## amorphous Al56La44 oxide
ML-r²SCAN+rVV10 results
remark: a learned potential made the glass
modulus of elasticity in tension: 97 GPa

## amorphous 88Y2O3·12Nb2O5
ML-r²SCAN+rVV10 results
remark: a learned potential made the glass
modulus of elasticity in tension: 113 GPa

## amorphous Hf66Na19Al9La6 oxide
ML-r²SCAN+rVV10 results
remark: a learned potential made the glass
modulus of elasticity in tension: 119 GPa

## amorphous 43SiO2·40ZnO·17SnO2
ML-r²SCAN+rVV10 results
remark: a learned potential made the glass
modulus of elasticity in tension: 83 GPa

## amorphous Fe93Y3P4
ML-DFT (r2SCAN) results
remark: a learned potential made the glass; the modulus is about 15% above a fully relaxed glass's
modulus of elasticity in tension: 136 GPa

## amorphous Co34Fe31B16Ga19
ML-DFT (r2SCAN) results
remark: a learned potential made the glass; the modulus is about 15% above a fully relaxed glass's
modulus of elasticity in tension: 146 GPa

## amorphous Ge14Si26Te60
ML-r²SCAN+rVV10 results
remark: a learned potential made the glass
modulus of elasticity in tension: 20 GPa

## amorphous Ta33Te59S8
ML-r²SCAN+rVV10 results
remark: a learned potential made the glass
modulus of elasticity in tension: 35 GPa